Estimates from a network trained on simulations for real and hypothetical materials (not simulated directly).

## La2O3Ga2 (Cmcm)
ML-r²SCAN results
estimated band gap: 0.00 eV